Estimated by a model fitted to DFT

| crystal | space group | case | functional | remark | result |
|---|---|---|---|---|---|
| monoclinic HfO2 | P21/c | substitutional Cd on the Hf site directly beside a single Sr atom replacing Hf | estimated HSE06 | shallow levels aren't counted | depth of the -2/-4 level below the CBM 3.56 eV |
| 4H-SiC | - | Mn_i defect next to the V_C defect | surrogate HSE06 | shallow levels aren't counted | distance of the +1/0 level below the conduction band 1.32 eV |